# Properties predicted by machine learning for known or invented materials

Cl6GdLa17O24 [#4] was studied in ML-DFT (r2SCAN), where its electronic permittivity equals 3.92.
O7Pr3Re [#38] was studied in ML-hybrid DFT (HSE06), where its electronic permittivity equals 4.51.
Within ML-r2SCAN and HSE06, MnO8SbTi2 [#65] is found to have an electronic permittivity of 5.10.
Mg10P15Sc3Y2Zn5 [#194] was studied in ML-DFT (r2SCAN), where its electronic permittivity equals 10.0.
Within ML-r2SCAN+U+rVV10 and HSE06, MnRe2O9 [Cmc21] is found to have an electronic permittivity of 4.08.
BaCdO2 [P3121] was studied in ML-r2SCAN+U and HSE06, where its electronic permittivity equals 3.81.
Be4O21Sb4Si4Sr3 [#7] was studied in ML-DFT (r2SCAN), where its electronic permittivity equals 3.36.
Within ML-HSE06, on the structure from r2SCAN+U, Mg27Ni8O36Tc [#123] is found to have an electronic permittivity of 3.54.
Within ML-DFT (r2SCAN), Mg2PtZr [#216] is found to have an electronic permittivity by r2SCAN of 21.8.
Ho3NbO7 [#20] was studied in ML-DFT (r2SCAN), where its electronic permittivity equals 4.42.
La2NiO5 [#9] was studied in ML-r2SCAN+U and HSE06, where its electronic permittivity equals 5.84.
BaLaO2Cl [P4mm] was studied in ML-hybrid DFT (HSE06), where its electronic permittivity equals 3.18.
Se2Te4W3 [#156] was studied in ML-hybrid DFT (HSE06), where its electronic permittivity equals 12.5.
Within ML-DFT (r2SCAN), HgO8Re2 [#147] is found to have an electronic permittivity by r2SCAN of 3.33.
Mn(BrO3)(ON) [Pnma] was studied in ML-hybrid DFT (HSE06), where its electronic permittivity equals 3.09.
AlGeLuO6Zn [#9] was studied in ML-DFT (r2SCAN), where its electronic permittivity by r2SCAN equals 3.63.
KF2(HPO4)(H2PO4)3·2H2O [#1] was studied in ML-DFT (r2SCAN), where its electronic permittivity equals 2.14.
Within ML-hybrid DFT (HSE06), Ba3O14Sn2Ti2Zn3 [#160] is found to have an electronic permittivity of 4.11.
O9S2Sb2 [#92] was studied in ML-hybrid DFT (HSE06), where its electronic permittivity equals 3.19.
C6H6CrN4S2 [#19] was studied in ML-hybrid DFT (HSE06), where its electronic permittivity equals 3.18.
AgBiS2 [#213] was studied in ML-DFT (r2SCAN), where its electronic permittivity equals 13.0.
Cl4CoNa2 [#62] was studied in ML-hybrid DFT (HSE06), where its electronic permittivity equals 2.48.
Within ML-DFT (r2SCAN), As2GeO7 [#34] is found to have an electronic permittivity by r2SCAN of 3.06.
Ga2InLuO6 [#8] was studied in ML-DFT (r2SCAN), where its electronic permittivity equals 3.91.